- AgAlO8W2 in P-1, #2: ML-r2SCAN meta-GGA (remark: without LO-TO splitting) highest-frequency Γ mode without LO–TO splitting 985 cm⁻¹
- NbO7S2 in Pa-3, #205: ML-HSE06 hybrid DFT estimated band-gap energy 1.32 eV
- Zn2CdMo14W2Se35 in P1, (2-10) surface, from the bulk band edges: ML-HSE06 hybrid DFT VBM depth below vacuum 5.37 eV
- rhombohedral Al2O3 (11-23) covered by tetragonal WSi2 (001): ML-r2SCAN+rVV10 with HSE06 band edges (remark: this method failed a lab check) electron injection barrier 3.79 eV
- indium trifluoride (InF3) in C2/m, #12, (001) facet: ML-r2SCAN meta-GGA VBM depth below vacuum 10.11 eV
- elemental tin (Sn) in I4_1/amd, #141, dilute Si impurity: ML-r2SCAN meta-GGA solution energy relative to the elemental solute 0.95 eV
- tetragonal Ta3B2 (111) deposited on rhombohedral BaTiO3 (11-20): ML-r2SCAN+rVV10 (remark: this method failed a lab check) separation work 2.19 J/m²
- AlRh(100) in Fd-3m, #227: ML-DFT (PBEsol) work function φ 4.37 eV
- C28H32ClCuN8S4 in I-4, #82: ML-r2SCAN+rVV10 conduction-band effective mass 7.6 m_e
- CaIrLa2O6(001) in P2_1/c, #14: ML-r2SCAN meta-GGA surface energy γ 1.30 J/m²
- Al0.8125Ga0.1875Sb/Al0.125Ga0.875As0.625Sb0.375 heterojunction grown on Al0.1875Ga0.8125Sb(001): ML-HSE06 + spin-orbit coupling (remark: this method failed a lab check) electron barrier from the first layer into the second layer -0.91 eV
- O7Sc2V2 in Fd-3m, #227: ML-r2SCAN+U shear modulus μ 100 GPa
- monoclinic NdS2 (010) covered by hexagonal Ru (0001), lattice match 3: ML-r2SCAN+rVV10 with HSE06 band edges (remark: this method failed a lab check; 4f levels left out) electron injection barrier -0.20 eV
- YScO3/BiScO3 heterojunction grown on NaTa0.75Sb0.25O3(001): an ML model of a dielectric-dependent hybrid + spin-orbit coupling (remark: this method failed a lab check) electron barrier from the first layer into the second layer -2.32 eV
- CdLiTe3Zn in P-3m1, #164: ML-HSE06 hybrid DFT estimated band-gap energy 0.00 eV
- Hf2O7Sc2(110) in Fd-3m, #227, from the bulk band edges: ML-HSE06 hybrid DFT VBM depth below vacuum 6.61 eV
- amorphous Al0.7B0.3O1.5 on monolayer MoS2: ML-r2SCAN with hybrid band edges (remark: a learned potential made the glass; this method failed a lab check) conduction band offset (CBO, the insulator relative to the semiconductor) 2.55 eV
- MgRuGeSe3 in Cc, Ge on Ru's site: ML-HSE06 hybrid DFT (remark: further charges may be stable) ε(+1/0) − Ev 0.37 eV
- β-Al1.5In0.5O3/β-Al1.25Ga0.75O3 on β-In0.25Ga1.75O3(010): an ML model of a dielectric-dependent hybrid + spin-orbit coupling (remark: this method failed a lab check) hole barrier from the first layer into the second layer -0.19 eV
- amorphous Ga30Sb18S52: ML-r2SCAN with HSE06's shift (remark: a learned potential made the glass; this method failed a lab check) estimated Tauc gap 1.31 eV
- amorphous Pt60Sb40 oxynitride with 37% N: an ML model of a learned potential mass density 5.39 g/cm³
- As3KZn4 in R-3m, #166, zinc-on-arsenic antisite (ZnAs): ML-DD-RSH-CAM (remark: further charges may be stable) ε(+1/0) − Ev 0.41 eV
- La2O4Sr in Fd-3m, #227, chromium dopant on a lanthanum site (CrLa): ML-r2SCAN with HSE06 band edges (remark: further charges may be stable) ε(0/-1) − Ev 3.93 eV
- PtSn/diamond (001): ML-r2SCAN meta-GGA interfacial energy γ 4.63 J/m²